# Surrogate-model predictions for known or invented materials (not calculations)

ML-r2SCAN meta-GGA run on Zn2InAl2 [I4/mmm] finished: heat of formation = 0.06 eV per atom
ML-r2SCAN meta-GGA run on Ga56Co3Pd21 [Pmmm], neutral Pd vacancy, Pd-rich finished: E_form = 1.30 eV
ML-DD-r²SCANH with spin-orbit coupling run on HgZn3S4 [I-42m] finished: predicted bandgap energy = 2.76 eV
ML-r²SCAN+rVV10 run on Cr3As2P3S16 [C2/c] finished: shear modulus = 12.0 GPa
ML-r²SCAN+U run on Mn6MoWO12 [R-3] (remark: without LO-TO splitting) finished: highest optical phonon frequency at Γ = 774 1/cm
ML-r2SCAN meta-GGA run on Ti3InC [P42/mnm] finished: free-carrier plasma frequency = 2.43 eV
ML-r²SCAN with HSE06's shift run on glassy Ag72As28 (remark: a learned potential made the glass; this method failed a lab check) finished: predicted Tauc gap = 1.41 eV
ML-r²SCAN+rVV10 run on monolayer PtSe2 on Sb(0001) finished: ideal work of separation (unrelaxed) = 0.27 J m⁻²
ML-r2SCAN meta-GGA run on Ti3Si [P42/n], (120) surface finished: work function = 3.80 eV
ML-HSE06 hybrid DFT run on MnAl3As4 [P-43m] finished: predicted bandgap energy = 0.00 eV
ML-r2SCAN meta-GGA run on face-centered cubic Ag, S at infinite dilution finished: solution enthalpy referenced to the pure solute element = 0.40 eV
ML-r²SCAN+rVV10 with HSE06 band edges run on HfS3 [Cmcm], Pd_S (remark: further charges may be stable) finished: acceptor level (−/0) above Ev = 1.28 eV
ML-HSE06 + SOC run on ZnCdSe (43.75% Zn)–MgSTe (37.5% Te) heterointerface grown on InAs0.25P0.75(001) (remark: this method failed a lab check) finished: valence-band edge of Zn0.4375Cd0.5625Se above that of MgS0.625Te0.375 = -0.01 eV
ML-r2SCAN meta-GGA run on MgSi4C4O [Pnma] finished: shear modulus = 162 GPa
ML-r2SCAN meta-GGA run on ZrBi [I4_1/amd] finished: bulk resistivity at room temperature = 43.3 uOhm cm
ML-HSE06 hybrid DFT run on CaSn2O5 [C2/c], (100) surface, from the bulk band edges finished: E_vac − E_VBM = 7.61 eV
ML-r²SCAN+rVV10 with HSE06 band edges run on LaB6 (111) (Pm-3m)/Ge2Sb2Te5 (0001) (P-3m1) (remark: this method failed a lab check) finished: Schottky barrier Φn = -0.14 eV
an ML model of the study of adsorption in HSE06+D4 (starting from r²SCAN's structures) run on CaCo(O2)2 [C2/m], (11-1) face finished: CO adsorption energy (HSE06+D4) = -0.81 eV
ML-r²SCAN+rVV10 with HSE06 band edges run on Ca2V2O7 (100) (P-1) on a RbSmO2 (10-14) (R-3m) substrate (remark: 4f levels left out) finished: valence-band edge of Ca2V2O7 above that of RbSmO2 = -1.89 eV
ML-r²SCAN+rVV10 with HSE06 band edges run on 1L-GaSe in contact with Au (100) (remark: this method failed a lab check) finished: Schottky barrier Φn = 0.99 eV
ML-r²SCAN+U run on Li3CuAs3O10 [Immm] finished: heat of formation = -1.66 eV per atom
ML-HSE06 hybrid DFT run on BaMgO2 [Cmcm], Li_Mg (remark: further charges may be stable) finished: acceptor level (−/0) above Ev = 0.70 eV
ML-r²SCAN+rVV10 with HSE06 band edges run on LaAlO3 (10−14)/Ga (010) interface finished: Schottky barrier Φn = 1.44 eV
ML-GGA-PBEsol run on Sr3La3Ti8FeCu6 [Pmma] finished: predicted bandgap energy = 0.00 eV
ML-r²SCAN+rVV10 run on Bi4Se3 (0001) (R-3m) grown on CuInS2 (101) (I-42d) (remark: this method failed a lab check) finished: work of separation W_sep = 0.34 J m⁻²
ML-r²SCAN+rVV10 run on Pm-3m PbTiO3(100) on Im-3m W(110) (remark: this method failed a lab check) finished: work of separation W_sep = 2.62 J m⁻²
ML-r2SCAN meta-GGA run on amorphous Fe69B23Ta8 (remark: a learned potential made the glass) finished: energy of formation = 0.01 eV per atom
ML-HSE06 + SOC run on HgMgSe (25% Hg)–MgSTe (68.75% Te) heterointerface grown on ZnTe(001) (remark: this method failed a lab check) finished: valence-band edge of Hg0.25Mg0.75Se above that of MgS0.3125Te0.6875 = -0.52 eV
ML-r2SCAN meta-GGA run on Na2CaV4O12 [Fmm2] finished: heat of formation = -2.64 eV per atom
ML-r2SCAN meta-GGA run on InGa4Al5Sb8As2 [P2], (10-1) face finished: surface energy γ = 0.60 J m⁻²
ML-r²SCAN+rVV10 run on Cs6La7TlGaNi7Sb11 [C2/c], (11-1) face finished: surface energy γ = 0.61 J m⁻²
ML-r2SCAN meta-GGA run on α-Ga2O3 (0001) covered by NiSi2 finished: interface energy per unit area = -0.67 J m⁻²